# Surrogate-model predictions for known or invented materials (not calculations)

| Formula | Theory | Remark | E [GPa] |
|---|---|---|---|
| amorphous Zn58Sb21Hf16Ga5 oxide | ML-r2SCAN+rVV10 | a learned potential made the glass | 107 |